Surrogate-model predictions

Compound  Case  Theory  Migration barrier [eV]
θ-aluminum(III) oxide  W_i diffusion, 1+ charge state  estimated r2SCAN  0.88
ordered zinc-blende Si0.5Ge0.5  Ru_i diffusion, 2+ charge state  estimated r2SCAN  1.27
diamond-cubic germanium  Ti_i diffusion, neutral charge state  surrogate r2SCAN  1.42
wurtzite zinc monoxide  Fe_i diffusion, neutral charge state  ML-estimated r2SCAN  0.66